A fitted model's guesses for known or invented materials.

With ML-DFT-r2SCAN, we obtain for BaAg3Sn2 in C2/m a reflectance (650 nm) of 50.8 %.

With ML-DFT-r2SCAN, we obtain for Y9Sc10Ga6Rh2Au3 in P4/mmm an interband ε2 (1.25 eV) of 31.3.

With ML-DFT-r2SCAN, we obtain for RbNdNb2O7 in P4/mmm (remark: 4f levels left out) an estimated gap slope with log volume of -0.53 eV.

With ML-DFT-r2SCAN, we obtain for Er4(Te4O10)(SO4)4 in P-1 an electron Frohlich coupling of 5.0.